Machine-learning estimates, not calculations

* cubic BaMoO₃ (111) deposited on rhombohedral PdCoO₂ (0001): ML-estimated r2SCAN+rVV10 ideal work of separation (W_sep) 5.2 J/m^2
* Pd (111) on a RuB₂ (210) (ruthenium diboride structure) substrate: ML-estimated r2SCAN+rVV10 (remark: this method has passed no lab check, and failed one on pairs that react) separation work 4 J/m^2
* Ag(001) on Si3N4(10−10) (α-silicon nitride structure): ML-estimated r2SCAN+rVV10 (remark: this method failed its lab check) separation work 1.3 J/m^2
* cubic Co₂FeSi (111) deposited on cubic K₂PtCl₆ (111): ML-estimated r2SCAN+rVV10 (remark: this method failed a lab check: work of separation) ideal work of separation (W_sep) 1.1 J/m^2
* hexagonal SrPd₅ (0001) deposited on hexagonal Hf (0001): ML-estimated r2SCAN+rVV10 ideal work of separation (W_sep) 5.3 J/m^2
* P6/mmm SrAg5(10-10) on P42/mnm TaO2(110): ML-estimated r2SCAN+rVV10 ideal work of separation (W_sep) 1.5 J/m^2
* cubic NiAl (110) deposited on rhombohedral NaYS₂ (101̄4): ML-estimated r2SCAN+rVV10 (remark: this method failed a lab check: work of separation) ideal work of separation (W_sep) 0.8 J/m^2
* tetragonal ZrH₂ (101) deposited on orthorhombic Nb₃B₄ (101): ML-estimated r2SCAN+rVV10 ideal work of separation (W_sep) 3.2 J/m^2
* orthorhombic DyCl₃ (001) deposited on orthorhombic YScO₃ (001): ML-estimated r2SCAN+rVV10 ideal work of separation (W_sep) 0.9 J/m^2
* Fd-3m Si(100) on Pm-3m KTaO3(110): ML-estimated r2SCAN+rVV10 ideal work of separation (W_sep) 1.7 J/m^2
* tetragonal NbAs (001) deposited on cubic Lu₂Sn₂O₇ (110): ML-estimated r2SCAN+rVV10 (remark: this method failed a lab check: work of separation) ideal work of separation (W_sep) 2.1 J/m^2
* cubic Ca (100) deposited on cubic PrCd (111): ML-estimated r2SCAN+rVV10 ideal work of separation (W_sep) 1.4 J/m^2
* hexagonal LaGa₂ (0001) deposited on orthorhombic NiGe (001): ML-estimated r2SCAN+rVV10 ideal work of separation (W_sep) 2.5 J/m^2
* hexagonal NbGe₂ (101̄1) deposited on hexagonal YCu₅ (101̄0): ML-estimated r2SCAN+rVV10 ideal work of separation (W_sep) 2.6 J/m^2
* cubic ScB₁₂ (110) deposited on orthorhombic GeSe (001): ML-estimated r2SCAN+rVV10 (remark: this method failed a lab check: work of separation) ideal work of separation (W_sep) 1.3 J/m^2
* cubic ScAl₃ (111) deposited on monoclinic MgV₂O₆ (001): ML-estimated r2SCAN+rVV10 (remark: this method failed a lab check: work of separation) ideal work of separation (W_sep) 1.4 J/m^2
* orthorhombic PtSi (101) deposited on hexagonal CaIn₂P₂ (101̄0): ML-estimated r2SCAN+rVV10 (remark: this method failed a lab check: work of separation) ideal work of separation (W_sep) 1.1 J/m^2
* cubic NdZn (100) deposited on cubic Cu (111): ML-estimated r2SCAN+rVV10 ideal work of separation (W_sep) 2.6 J/m^2
* P63/mmc PtSn(10-10) on R32 Ni3S2(10-11): ML-estimated r2SCAN+rVV10 ideal work of separation (W_sep) 1.2 J/m^2
* tetragonal CaMoO₄ (001) deposited on tetragonal ZnGeP₂ (100): ML-estimated r2SCAN+rVV10 ideal work of separation (W_sep) 0.6 J/m^2
* Ir (111) on a NiGe (111) (MnP structure) substrate: ML-estimated r2SCAN+rVV10 (remark: this method has passed no lab check, and failed one on pairs that react) separation work 3.7 J/m^2
* cubic LaRh₂ (100) deposited on orthorhombic RbO (011): ML-estimated r2SCAN+rVV10 (remark: this method failed a lab check: work of separation) ideal work of separation (W_sep) 0.8 J/m^2
* I222 Ag2BaSnSe4(001) on R-3m SnSb2Te4(0001): ML-estimated r2SCAN+rVV10 ideal work of separation (W_sep) 0.2 J/m^2
* orthorhombic Cu₃Ge (100) deposited on tetragonal BAsO₄ (100): ML-estimated r2SCAN+rVV10 (remark: this method failed a lab check: work of separation) ideal work of separation (W_sep) 0.4 J/m^2